Values estimated by a neural network for possibly hypothetical materials

ML-RPBE predicts that the (110) surface plane of FePd3B (iron palladium boride) (Pm-3m) has a RPBE adsorption energy of OH of -0.41 eV.

ML-BEEF-vdW, on RPBE's structures gives the (110) surface of ScRu2Al (Fm-3m) a BEEF-vdW adsorption energy of OOH of 2.23 eV.

an ML model of the study of adsorption in HSE06 (starting from r2SCAN's structures) gives the (0001) surface plane of EuPaO4 (europium protactinium oxide) (R-3m) an oxygen adsorption energy calculated with the HSE06 hybrid functional of 3.69 eV.

ML-r²SCAN gives the (101) surface plane of TmTaN2 (thulium tantalum nitride) (Pnma) a r²SCAN ΔE_ads(S) of -3.12 eV.